Estimates for ideal, clean interfaces

compound  method  remark  work of separation [J/m²]
film of Ti3O (0001) [P-31c] on BeO (0001)B [P63mc]  ML-estimated r²SCAN+rVV10  this method failed a lab check: work of separation  3.3
film of Zr5Si3 (0001) [P63/mcm] on FePd (101) [P4/mmm]  ML-estimated r²SCAN+rVV10  -  3.3
film of Pt (111) [Fm-3m] on RuAl (110) [Pm-3m]  ML-estimated r²SCAN+rVV10  -  4.88
Cmcm YGe3(001) on P-3m1 Nd2O2Se(0001)  ML-estimated r²SCAN+rVV10  this method failed a lab check: work of separation  1.17